Machine-learning estimates, not calculations

orthorhombic Mo₂C(101) on top of hexagonal Ho(0001) by estimated r2SCAN+rVV10 → interfacial work of separation 3.97 J m⁻²
orthorhombic PdSi(011) on top of orthorhombic Cs₂Se₃(110) by estimated r2SCAN+rVV10 (remark: this method failed a lab check: work of separation) → interfacial work of separation 0.85 J m⁻²
cubic PbTe(100) on top of cubic LiF(100) by estimated r2SCAN+rVV10 → interfacial work of separation 0.26 J m⁻²
cubic CdSe(100) on top of tetragonal Ba₃TiS₅(001) by estimated r2SCAN+rVV10 → interfacial work of separation 1.09 J m⁻²
tetragonal Pt₃Ge(101) on top of trigonal SrMg₂Bi₂(0001) by estimated r2SCAN+rVV10 (remark: this method failed a lab check: work of separation) → interfacial work of separation 1.78 J m⁻²
Fm-3m TiN(100) on C2/c SrGa4O7(100) by estimated r2SCAN+rVV10 (remark: this method failed a lab check: work of separation) → interfacial work of separation 2.11 J m⁻²
tetragonal Zr₂Ni(110) on top of rhombohedral CsICl₂(01-12) by estimated r2SCAN+rVV10 (remark: this method failed a lab check: work of separation) → interfacial work of separation 2.75 J m⁻²
orthorhombic Co₂Si(001) on top of cubic Th(100) by estimated r2SCAN+rVV10 → interfacial work of separation 3.81 J m⁻²
Pm-3n Cr3Si(100) on Fddd BaAu2P4(001) by estimated r2SCAN+rVV10 (remark: this method failed a lab check: work of separation) → interfacial work of separation 3.27 J m⁻²
cubic Rb₂Se(110) on top of rhombohedral Sr₂NBr(10-14) by estimated r2SCAN+rVV10 → interfacial work of separation 0.39 J m⁻²
CuPd(110) bonded to Mo₂C(111) (ζ-Fe2N structure) by estimated r2SCAN+rVV10 (remark: this method has passed no lab check, and failed one on pairs that react) → interfacial work of separation 3.53 J m⁻²
orthorhombic PtF₄(010) on top of orthorhombic Mg₂PN₃(100) by estimated r2SCAN+rVV10 → interfacial work of separation 2.04 J m⁻²
orthorhombic TaB(010) on top of cubic KH(110) by estimated r2SCAN+rVV10 (remark: this method failed a lab check: work of separation) → interfacial work of separation 1.27 J m⁻²
cubic Co₂MnSi(110) on top of orthorhombic SrRuO₃(100) by estimated r2SCAN+rVV10 → interfacial work of separation 2.54 J m⁻²
Im-3m Li(110) on Fm-3m Ca(111) by estimated r2SCAN+rVV10 → interfacial work of separation 1.03 J m⁻²
hexagonal TaSi₂(10-10) on top of cubic Au(100) by estimated r2SCAN+rVV10 → interfacial work of separation 2.96 J m⁻²